Surrogate-model predictions

When Ta on interstitial sites in the +1 charge state in AlN in P63mc (wurtzite) is calculated with ML-r2SCAN, the migration barrier is 1.82 eV. We ran ML-predicted HSE06 on a Mn atom occupying a Sc site paired with a N_O substitution in bixbyite Sc2O3 and found that its binding energy of the -1 complex is 0.72 eV. When Mg on Hf's site next to interstitial O in monoclinic HfO2 in P21/c is calculated with surrogate HSE06, the binding energy (positive if they attract) (Mg_Hf(0) + O_i(0) → Mg_Hf–O_i(0)) is 1.41 eV. When Fe on the Zr site next to Si replacing a Zr atom in monoclinic ZrO2 in P21/c is calculated with ML-HSE06 (remark: shallow levels aren't counted), the transition level above valence band (+3/+2) is 0.23 eV.